Machine-learning estimates, not calculations

Ag(111) on MgCO3(10−14) (calcite structure); ML-estimated r2SCAN+rVV10 (remark: this method failed a lab check: a work of adhesion's change between two substrates); interfacial work of separation: 0.47 J/m^2
B1 TbTe (100)/cubic antiperovskite Ca3PN (100) junction; ML-estimated r2SCAN+rVV10 (remark: this method failed a lab check: work of separation); interfacial work of separation: 0.97 J/m^2
tetragonal ZnSnP2 (110)/tetragonal LaOF (100) junction; ML-estimated r2SCAN+rVV10; interfacial work of separation: 1.35 J/m^2
film of Ta (110) on MoO2 (010) (tugarinovite type); ML-estimated r2SCAN+rVV10 (remark: this method has passed no lab check, and failed one on pairs that react); interfacial work of separation: 3.86 J/m^2